Machine-learning estimates for real and hypothetical materials

1. Ca2IrMgP in P4/mmm, #123: ML-DFT (r2SCAN) reflectance (λ = 550 nm) 47 %
2. TaVPoPt9 in P-62m, #189: ML-DFT (r2SCAN) reflectance (λ = 550 nm) 58 %
3. LaAgFe2 in Pnma, #62: ML-DFT (r2SCAN) reflectance (λ = 550 nm) 54 %
4. ScTi8AlGaSi in Cmcm, #63: ML-DFT (r2SCAN) reflectance (λ = 550 nm) 54 %